- Rh7 V1(111) [Fm3̄m, No. 225]: ML-r²SCAN ΔE_H* (r2SCAN) -0.78 eV
- Ca1 Ga2 Ni4(310) [P4₂/mnm, No. 136]: ML-RPBE E_ads(H) from RPBE -0.68 eV